## Ca2K4S3Sn2 (R-3m, rhombohedral), neutral vacant sulfur site, S-rich limit
ML-r2SCAN results
formation energy: 5.17 eV

## MgN2Zr (P4/mmm, tetragonal), (110) face
ML-RPBE results
adsorption energy of CH3 by RPBE: 1.18 eV

## tin selenide (100) (Pnma)/tantalum(V) nitride (001) (Cmcm)
ML-r²SCAN+rVV10 results
remark: this method failed a lab check
work of separation: 0.86 J/m²

## Si7Sb4O24 (Pmmm)
ML-r²SCANh results
remark: without LO-TO splitting
highest zone-center phonon frequency: 1084 cm-1

## AlScSi2 (I-4m2, tetragonal), neutral vacant scandium site, Sc-rich limit
ML-r2SCAN results
formation energy: 3.14 eV

## AlDy2Fe2Ge7Nb2Ni (P-6, hexagonal), (10-10) face
ML-r2SCAN results
surface energy: 1.36 J/m2

## Ag3La2Zn (Cm, monoclinic)
ML-r2SCAN results
shear modulus: 15.3 GPa

## crystalline Mo3TaC4/a-ZrO2 interface, interfacial oxygen 7 nm⁻²
ML-r2SCAN results
remark: a learned potential made the glass; this method failed a lab check
effective work function: 4.29 eV

## FeP (Pnma, orthorhombic), (100) face
ML-RPBE results
adsorption energy of O by RPBE: 0.16 eV

## nickel monophosphide/silicon(001) contact, with Mo segregation
ML-r2SCAN results
interface energy: 0.97 J/m²

## CdS1−xSex (x = 0.4375)/InxAl1−xAs (x = 0.625) interface, coherently strained to (001)-oriented InP
ML-HSE06 + SOC results
remark: this method failed a lab check
hole barrier from the first layer into the second: -0.91 eV

## amorphous CaO–HfO2 (69 mol% CaO, 31 mol% HfO2)
ML-r²SCAN with HSE06's shift results
remark: a learned potential made the glass; this method failed a lab check
estimated Tauc gap: 5.12 eV

## Ac2CuPt (Pmc21, orthorhombic), neutral vacant copper site, Cu-rich limit
ML-r2SCAN results
formation energy: 0.46 eV

## KAg2Sb (C2/m)
ML-vdW-DF3-opt2 results
estimated band gap: 0.00 eV

## amorphous Si84B16 oxynitride with 87% N
ML-r2SCAN results
remark: a learned potential made the glass
static dielectric constant: 7.7

## BaCdO4Si (Ama2, orthorhombic)
ML-r2SCAN results
formation energy: -2.64 eV/atom

## Si1−xSnx (x = 0.09375)/Si1−xSnx (x = 0.125) interface, coherently strained to (001)-oriented Si0.75Ge0.25
ML-HSE06 + SOC results
remark: this method failed a lab check
hole barrier from the first layer into the second: -0.11 eV

## BaTixGe1−xO3 (x = 0.5)/LaAlxLu1−xO3 (x = 0.5) interface, coherently strained to (001)-oriented LaSc0.25In0.75O3
an ML model of a dielectric-dependent hybrid + SOC results
remark: this method failed a lab check
electron barrier from the first layer into the second: 2.64 eV

## IrMg5Zn6 (Cmmm, orthorhombic)
ML-r2SCAN results
plasma frequency: 5.42 eV

## VAu2 on β-Ga2O3(001)
ML-r²SCAN with HSE06 band edges results
remark: this method failed a lab check
electron barrier: 0.35 eV

## K4MgO6W (C2/c, monoclinic), (10-2) face
ML-r²SCAN+rVV10 results
ionization energy: 3.28 eV

## AlCu3NdO12Tc3 (R-3, rhombohedral)
ML-r²SCAN+U results
formation energy: -1.96 eV/atom

## Ru2Sc4Y5 (Pbam, orthorhombic)
ML-r2SCAN results
plasma frequency: 1.63 eV

## S4Y3 (P63/m, hexagonal)
ML-r2SCAN results
phonon-limited resistivity at 300 K: 116 μΩ cm

## largely disordered HfAu/a-ZrO2 interface
ML-r2SCAN results
remark: a learned potential made the glass
unrelaxed work of separation: 4.03 J/m²

## BiO2Tb2 (I4/mmm, tetragonal)
ML-r2SCAN results
bulk modulus: 78 GPa

## Cr2HfO6Sn (C2/m, monoclinic)
ML-r²SCAN+U and HSE06 results
static dielectric constant: 17.8

## CaSe (C2/c, monoclinic)
ML-r2SCAN results
mean linear thermal expansion at 300 K: 13.9 ppm/K

## MgO4W (P2/c, monoclinic), (010) face
ML-r²SCAN+U results
ionization energy: 7.33 eV

## GaSiTa4 (P4/nbm, tetragonal)
ML-r2SCAN results
bulk modulus: 215 GPa

## SrZrxTi1−xO3 (x = 0.5)/Ba0.5Sr0.5Hf0.75Ti0.25O3 interface, coherently strained to (001)-oriented KNbO3
an ML model of a dielectric-dependent hybrid + SOC results
remark: this method failed a lab check
electron barrier from the first layer into the second: 0.00 eV

## Zn0.4375Mg0.5625S0.6875Te0.3125/AlAs0.3125P0.6875 on GaAs(001)
ML-HSE06 + SOC results
remark: this method failed a lab check
electron barrier from the first layer into the second: -0.42 eV